Learned estimates of DFT results for known or invented materials (not simulated directly).

ML-HSE06 + spin-orbit coupling run on Al0.0625Ga0.9375As0.8125P0.1875/Al0.25Ga0.75As0.8125P0.1875, coherently strained to (110)-oriented Hg0.375Mg0.625S (remark: this method failed a lab check) finished: conduction band step from the first layer to the second layer = 0.18 eV